Estimates from a network trained on simulations for possibly hypothetical materials (not calculations):

With ML-r2SCAN, we obtain for LiB$_{6}$O$_{9}$F (Pna2$_{1}$) (remark: without LO-TO splitting) a highest-frequency Γ mode without LO–TO splitting of 1594 cm^-1. With ML-r2SCAN, we obtain for the ZnO(000$\bar{1}$)/CaBi$_{2}$ interface a specific interfacial energy of -1.38 J/m^2. With ML-r2SCAN, we obtain for CuMo on amorphous SiO2 (remark: a learned potential made the glass) a work of separation W$_{sep}$ without relaxation of 0.72 J/m^2. With ML-r²SCAN+U, we obtain for RbSr$_{2}$Cr$_{2}$F$_{11}$ (rubidium strontium chromium fluoride) (I4/mmm) an effective mass of electrons of 4.3 mₑ.